Surrogate-model predictions

Crystal & Symmetry & Case & Method & Migration barrier [eV] \\
\hline
Ge & Fd-3m & Pd migration by the vacancy mechanism, diamond-cubic, on Ge's site, paired with a vacancy of Ge, charge 0 & ML-predicted HSE & 0.95 \\